Estimated by a model fitted to DFT

[surrogate r²SCAN+rVV10] TiN(001) bonded to Al-terminated 211 MAX-structured Ta2AlC(0001) (remark: this method has passed no lab check, and failed one on pairs that react): interface separation energy = 1.6 J/m2
[surrogate r²SCAN+rVV10] film of cubic MgAl2O4(110) on cubic ZrOS(110): work of separation per unit area = 1.9 J/m2
[surrogate r²SCAN+rVV10] film of chalcopyrite CaGeN2(100) on rhombohedral TlBiTe2(01-12): work of separation per unit area = 1.14 J/m2
[surrogate r²SCAN+rVV10] film of tetragonal VNi3(101) on bcc Mo(110): work of separation per unit area = 5.24 J/m2
[surrogate r²SCAN+rVV10] film of cubic HoTe(100) on cubic VN(100): work of separation per unit area = 1.18 J/m2
[surrogate r²SCAN+rVV10] film of cubic HfN(100) on cubic MnO(100) (remark: this method failed a lab check: work of separation): work of separation per unit area = 3 J/m2
[surrogate r²SCAN+rVV10] film of fcc Al(110) on orthorhombic FeB(210): work of separation per unit area = 2.42 J/m2
[surrogate r²SCAN+rVV10] film of rhombohedral NdAlO3(10-14) on cubic Cu3NbS4(110): work of separation per unit area = 1.17 J/m2